Machine-learning estimates, not calculations

ML-r2SCAN+rVV10 predicts that Pm-3m ZrRh3(110) on Pm-3m LaZn(110) has an ideal work of separation (W_sep) of 4.21 J/m².
ML-r2SCAN+rVV10 predicts that a cubic Lu2O3(110)/cubic In2O3(110) stack has an ideal work of separation (W_sep) of 2.78 J/m².